Estimated by a model fitted to DFT

Formula  Theory  Remark  Work of separation [J/m²]
Fm-3m LuS(100)/C2/m NbAs2(20-1)  ML-r2SCAN+rVV10  -  2.05
Fm-3m CaF2(110)/Cmcm Sr2Ta2O7(010)  ML-r2SCAN+rVV10  -  1.43
P6/mmm NbAu2(10-10) on P63/mmc Nb2AlC(0001)  ML-r2SCAN+rVV10  -  5.08
I4_1/amd YSi2(001)/Pnma YScO3(001)  ML-r2SCAN+rVV10  this method failed a lab check: work of separation  1.27
Fm-3m GeTe(110)/Pmmm KAuO2(001)  ML-r2SCAN+rVV10  -  0.28
Pnma SrRuO3(100)/Im-3m Nb(110)  ML-r2SCAN+rVV10  -  3.46
Fm-3m Co2FeAl(110)/P6_3/mcm Zr5Al3C(10-10)  ML-r2SCAN+rVV10  -  3.81
P6_3/mmc Ti3Al(0001)/R-3m Ba3Nb2O8(0001)  ML-r2SCAN+rVV10  this method failed a lab check: work of separation  1.09
I41/a BaWO4(001) on Fm-3m Rb2O(111)  ML-r2SCAN+rVV10  -  0.39
Pm-3m TiIr3(110) on C2/m Pt3Si(10-1)  ML-r2SCAN+rVV10  -  4.49
Pmmn CuTe(001)/I4/mcm W5Si3(110)  ML-r2SCAN+rVV10  -  1.52
P2_13 PdGa(100)/Pm-3m LuMg(100)  ML-r2SCAN+rVV10  -  3.02
Fm-3m Cu(100) on Pnma SrH2(100)  ML-r2SCAN+rVV10  this method failed a lab check: work of separation  1.51
P6/mmm VB2(10-11)/I4/mmm RbAgO(110)  ML-r2SCAN+rVV10  this method failed a lab check: work of separation  0.54
I4/mcm Ta2Ni(110)/P2_1/c As2Se3(010)  ML-r2SCAN+rVV10  this method failed a lab check: work of separation  3.16
Im-3m W(110)/Fm-3m NiO(100)  ML-r2SCAN+rVV10  this method failed a lab check: work of separation  1.33
I4/mmm BaO2(001) on C2221 Y3TaO7(010)  ML-r2SCAN+rVV10  -  0.75
I4/mcm Nb5Si3(110) on Pm-3m CsPbF3(100)  ML-r2SCAN+rVV10  this method failed a lab check: work of separation  1.7
Fm-3m Ca(111) on Pmmn RuB2(100)  ML-r2SCAN+rVV10  -  2.5
P2_1/c Ag2SiS3(10-1)/Pnma SrY2O4(100)  ML-r2SCAN+rVV10  -  0.78
P6_3/mcm Zr5Al3C(10-10)/Fm-3m Al(110)  ML-r2SCAN+rVV10  -  2.75
Fm-3m Au(111)/I4/mmm Gd2BiO2(103)  ML-r2SCAN+rVV10  -  1.41
Fm-3m ScS(100) on Cmcm Al2TiO5(010)  ML-r2SCAN+rVV10  this method failed a lab check: work of separation  1.17
P6_3/mcm Hf5Ge3(10-10)/R-3c PrAlO3(01-12)  ML-r2SCAN+rVV10  this method failed a lab check: work of separation  1.91
R3m NiS(11-20)/P6_3/mmc GaS(0001)  ML-r2SCAN+rVV10  this method failed a lab check: work of separation  0.28
I41/amd YSi2(103) on P42/ncm AuI(001)  ML-r2SCAN+rVV10  this method failed a lab check: work of separation  0.28
Pm-3m Ni3Ge(111)/R-3m RbPrSe2(0001)  ML-r2SCAN+rVV10  this method failed a lab check: work of separation  0.5
Pm-3m BaSnO3(100)/Fm-3m CrN(100)  ML-r2SCAN+rVV10  -  3.3
Cmcm YGe(010) on Pnma YCuS2(100)  ML-r2SCAN+rVV10  this method failed a lab check: work of separation  1.11
Im-3m Ta(110) on P21/c Ca3WO6(010)  ML-r2SCAN+rVV10  this method failed a lab check: work of separation  2.38
Pnma TiB(001)/P6/mmm YB2(10-11)  ML-r2SCAN+rVV10  -  3.38
I4/mcm RbN3(001)/Fm-3m Li2Te(110)  ML-r2SCAN+rVV10  -  0.55